These calculated values have been blurred a little, so none is exact.

Result for N in place of Ge or Si at the interface of Si0.75Ge0.25 on Si(001) (1.69×10¹⁴ per cm²) (remark: another sort of site lies lower; the alloy is an ordered stand-in; a nearly equal site gives another shift), approximate r²SCAN level, site energy when replacing germanium in the interior of Si0.75Ge0.25, with the main interface site taken as zero: about -0.01 eV.
The approximate dielectric-dependent hybrid + SOC functional places the valence-band offset (BiScO3 minus YSc0.75In0.25O3) for BiScO3/YIn0.25Sc0.75O3, coherently strained to (001)-oriented BiScO3 at about 0.9 eV.
Method: approximate r²SCAN; property: dopant segregation energy (interface minus Ge bulk); structure: an interfacial Sb_Ge or Sb_Si defect in the Ge/Si(111) heterostructure (1.95×10¹⁴ per cm²); value: -0.21 eV.
Evaluating the partition energy E_part (in In0.5Ga0.5P − in GaAs) for interfacial S occupying As or P lattice sites in the In0.5Ga0.5P/GaAs(001) heterostructure (1.56×10¹⁴ per cm²) with approximate HSE06 gives -0.2 eV.
The approximate HSE06 trap level Et − Ev (+2/+1) for silicon at the zirconium position neighboring tantalum at the zirconium position (Si_Zr–Ta_Zr) in m-zirconium(IV) oxide is 0.41 eV.
For crystalline Ta3MoN4 on amorphous HfO2 (remark: a learned potential made the glass), approximate r²SCAN gives the unrelaxed interfacial separation energy per unit area as 1.1 J m-2.
With the approximate r²SCAN functional, the trap level Et − Ev (+1/0) for antisite boron on the nitrogen sublattice neighboring silicon at the boron position (B_N–Si_B) in h-boron nitride works out to about 1.43 eV.
We report the approximate HSE06 metastable trap level Et − Ev (0/-1) for aluminum at the silicon position neighboring a hydrogen interstitial (Al_Si–H_i) in sinoite (disilicon dinitride oxide) as about 5.56 eV.
The value we adopt for the approximate HSE06 binding energy of the complex (neutral pair from neutral constituents, positive = bound) of aluminum at the hafnium position neighboring scandium at the hafnium position (Al_Hf–Sc_Hf) in ordered Hf0.5Zr0.5O2 (Pc, no. 7, an ordered alloy) (remark: the host may rearrange around Al_Hf–Sc_Hf(0)) is about 1.53 eV.
Approximate HSE06 predicts the trap depth Ec − Et (-1/-2) for aluminum at the silicon position neighboring a silicon vacancy defect (Al_Si–Vac_Si) in 3C-carborundum (F-43m, no. 216) (remark: Al_Si–v_Si(-1) can rearrange into a lower defect; Al_Si–v_Si can rearrange into a lower defect) to be about 0.08 eV.
If you need the 3D migration barrier for interstitial cobalt diffusion in zinc-blende boron nitride (singly positive, unpaired electrons: 2), approximate r²SCAN gives about 1.46 eV.
For reference, the approximate HSE06 + SOC conduction-band offset (CdS0.1875Se0.8125 minus ZnTe) for ZnTe/CdS0.1875Se0.8125 on GaSb(001) is -1.2 eV.
Evaluating the trap level Et − Ev (+1/-1) for Si on Hf's site next to Ta on Hf's site in HfO2 (Pca21) with approximate r²SCAN gives about 3.97 eV.
For the activation energy for diffusion of migration of the Ta_Cu–Vac_Cu pair in copper, approximate r²SCAN yields about 2.0 eV.
With exchange and correlation described by approximate HSE06, the binding energy of the complex (neutral pair from neutral constituents, positive = bound) for magnesium at the boron position neighboring a nitrogen vacancy defect (Mg_B–Vac_N) in h-boron nitride (P63/mmc, no. 194) is about 6.57 eV.
In approximate HSE06 + SOC, the E_seg relative to the bulk associated with the Sn-for-Si substitution at plane 3, site 2 (4-fold coordinated by Si) in a-Mo0.33Si0.67-on-Si contact sample 2 is 0.4 eV.
